Neural-network predictions for materials that may not exist (not calculations).

YNi3Al9 (R32), Al and Ni on each other's sites, charge: 0
functional: ML-r²SCAN
antisite pair formation energy (nearby sites): 2.08 eV

GaP0.375Sb0.625/Al0.875Ga0.125As0.3125Sb0.6875 on GaAs(001)
functional: ML-HSE06 + SOC
remark: this method failed a lab check
valence band discontinuity ΔEv (positive if higher in GaP0.375Sb0.625): 0.18 eV

TbFeSi (Pnma)
functional: ML-r²SCAN, quasi-harmonic to first order
r2SCAN-calculated average linear thermal expansivity at T = 300 K: 10.3 ×10⁻⁶ K⁻¹

Cu(100) [Fm-3m]/SrMg2Bi2(10-11) [P-3m1] stack
functional: ML-r²SCAN+rVV10
remark: this method failed a lab check
interface separation energy: 1.35 J m⁻²

ZrGa2 on BeTe(110)
functional: ML-r²SCAN
interface energy per unit area: 0.76 J m⁻²

amorphous Ge15As10Se75
functional: ML-r²SCAN+D3
remark: a learned potential made the glass
formation energy: -0.07 eV per atom

SiGe(001) covered by CoSi
functional: ML-r²SCAN
interface energy per unit area: 1.68 J m⁻²

Cd3W/a-Al2O3 gate stack
functional: ML-r²SCAN
remark: a learned potential made the glass; this method failed a lab check
WF_eff: 3.90 eV

platinum, dilute Au solute
functional: ML-r²SCAN
solution energy relative to the elemental solute: 0.22 eV

gold oxychloride (R-3)
functional: ML-r²SCAN
enthalpy of formation: -0.31 eV per atom

KInH4 (P21/c)
functional: ML-HSE
predicted band gap Eg: 5.01 eV

amorphous 44.6ZnO-34.8HfO2-8.7In2O3-12SnO2 (mol%)
functional: ML-r²SCAN+rVV10
remark: a learned potential made the glass
density: 7.38 g/cm³

MnCu7Al2Ga2 (P2/c), (210) face
functional: ML-r²SCAN
surface energy per unit area: 1.32 J m⁻²

Rb2BaCd2O4 (P3c1)
functional: ML-r²SCAN
CBM effective mass: 0.38 mₑ

Zn6AsP3 (Ia-3)
functional: ML-r²SCAN+rVV10
bulk modulus: 79 GPa

La2BiV3O12 (C2/m)
functional: ML-r²SCAN
CBM effective mass: 4.1 mₑ